ordered K1.5Rb1.5Mo2O6F3 (P312) / ML-DFT (r2SCAN) / effective electron mass in the c direction: 9 m_0